* K6CdTe4 (No. 186): ML-r2SCAN+rVV10 ΔH_f -1.14 eV atom⁻¹